To the reader: each result here is what a machine-learned model estimates the named functional would give, not a calculation or measurement. Some random noise has been added.

For reference, the estimated r²SCAN impurity-modified work of separation for Cu (001) deposited over titanium impurities at 1.1e15 cm⁻² on B-terminated TaB$_{2}$ (0001) (remark: not checked against measurements) is 3.96 J/m².
For the Mo_i defect bound to a complex of one vacancy and two P on adjoining lattice sites in diamond-cubic Ge (Fd-3m), estimated HSE gives the interstitial trapping energy (energy before capture minus energy after, neutral charge states throughout) as 3.5 eV.
Estimated r²SCAN+rVV10 predicts the separation energy per unit area (after relaxation, impurity kept on the side that minimizes the energy) for the Au (111)/zinc blende-type SiC (110) stack with 6.4 atoms of carbon per square nanometre between the layers (remark: this method failed its lab check) to be 0.93 J/m².
Estimated HSE predicts the pair binding energy (neutral pair from neutral constituents, energy released on pairing) for Cl on O's site next to interstitial O in bixbyite In2O3 (Ia-3) to be 0.7 eV.
Entry for the (Ag$_{Ge}$ + C$_{i}$) complex in α-quartz GeO$_{2}$ (No. 152): estimated HSE E$_{bind}$ (neutral defects, energy released on pairing) = 3.68 eV.
At the estimated HSE level, the binding energy E_b (energy cost of separating the pair) for neutral defects for the Ag-H pair (Agᵢ–H_O) in theta-aluminum(III) oxide is 4.03 eV.
Here the Eb (neutral pair from neutral constituents, positive if bound) for a Mg–Mn defect pair (Mg_Ge–Mn_i) in diamond-cubic Ge is given by estimated HSE as 1.8 eV.
Estimated r²SCAN | Zr (0001) in contact with Ti-terminated TiB$_{2}$ (0001) across an interface containing manganese impurities at 1.4e15 cm⁻² (remark: not checked against measurements) | work of separation | 4.7 J/m²
Estimated binding energy (positive if they attract) (between neutral defects) for the yttrium–ruthenium complex (YGe–RuSi) in zinc-blende SiGe (F-43m, long-range-ordered alloy) (estimated HSE): 2.4 eV.
The binding energy (positive if they attract) (between neutral defects) obtained with estimated HSE for the V_Mg–P_O pair in MgO is 0.4 eV.
Note on a bismuth–hydrogen defect pair (Bi_Si–H_Ge) in zinc-blende Si0.5Ge0.5 (No. 216, modeled as an ordered alloy): E_b (> 0 is attractive) for neutral pair from neutral constituents with estimated HSE is 2.3 eV.
